Surrogate-model predictions

According to estimated HSE06, the Ta_Y-Y_i pair in bixbyite Y2O3 has a E_B (neutral) of 1.77 eV.
According to ML-estimated HSE06, a single Ge interstitial adjacent to the B-on-Ge substitution in zinc-blende SiGe [F-43m] (an ordered alloy) has a fixed-charge binding energy for B_Ge(-1) + Ge_i(+2) → B_Ge–Ge_i(+1) of 1.29 eV.